a-Co78Fe11Al7C4 by ML-r²SCAN (remark: a learned potential made the glass) -> formation energy 0.08 eV/atom